Estimates, from a fitted model

For each compound: ML-estimated melting point T_m [kelvin]; ML-estimated formation enthalpy [eV/atom]; ML-estimated highest phonon frequency [cm-1]; ML-estimated shear modulus G [GPa]; ML-estimated thermal conductivity [W/(cm K)]
ZrPd₄Cd (space group F4̄3m) 1600, -0.63, 251, 54, 0.15
Li₅PrZnBr₁₀ 730, -1.80, 286, 11, 0.0047
Zn0.91Ga0.1P0.09S0.9 1600, -0.97, 401, 34, 0.044
Li4TeC3O8 820, -1.78, 1483, 20, 0.018
ZrScBe₁₃Re₂ 2000, -0.28, 738, 120, 0.22
Ag₂HgF₄ 680, -1.31, 412, 9, 0.0077
EuHgGeS₄ 1200, -1.04, 396, 19, 0.011
V0.94Cr0.06 2000, -0.02, 291, 45, 0.28
CeSn 1800, -0.82, 148, 30, 0.052
Ta2Pt2N (space group Cmcm) 2100, -0.81, 500, 110, 0.12
BeBi 890, 0.14, 426, 31, 0.28
HoAgSe2 1400, -1.36, 188, 24, 0.009
La(SeH)₃ 740, -0.88, 2174, 13, 0.015
IrO 1700, -0.42, 439, 80, 0.48
RbDyTe₂ 1600, -1.58, 144, 18, 0.015
LuSbCo₂ 1700, -0.51, 221, 64, 0.13
Na₅Se₃ 1200, -1.17, 200, 15, 0.022
BaMg3Co2 870, -0.01, 303, 19, 0.063
Cu3Sn0.83Sb0.17S4 1000, -0.40, 346, 26, 0.029
Sr₀.₉Ca₀.₁F₂ (space group Fm3̄m) 1600, -4.22, 338, 35, 0.042
CaRu0.92Pt0.08O3 1800, -2.08, 664, 67, 0.034
SrSn3 940, -0.49, 148, 20, 0.13
Sc6SO12 2100, -3.46, 979, 69, 0.047
SbF₅ 370, -2.26, 745, 14, 0.026
LiFeF₃ 1100, -2.75, 557, 32, 0.025
Sn₃BP₃F₂₄ 420, -2.63, 1052, 8.0, 0.0077
Eu2Be2O5 2000, -3.26, 808, 79, 0.063
Cs₂SeBr₆ 900, -1.08, 220, 7.1, 0.0050
CoBr₃ 500, -0.59, 276, 9, 0.013
Sr3Sb 1400, -0.74, 134, 16, 0.010
LiSnCl3 480, -1.49, 307, 7.7, 0.0070
GdMoO₃ (space group Pnma) 2200, -2.87, 643, 75, 0.045